Surrogate-model predictions

Within ML-estimated HSE06, substitutional Te on the C sublattice beside B substituting for C in 4H-SiC (remark: shallow levels aren't counted) is found to have a +1/-1 level relative to the VBM of 2.74 eV.

A nearest-neighbor pair of Zn on the Al site and a C atom occupying a N site in wurtzite AlN in P63mc was studied in ML-estimated HSE06, where its energy gain upon C_N(0) + Zn_Al(-1) → C_N–Zn_Al(-1) equals 0.51 eV.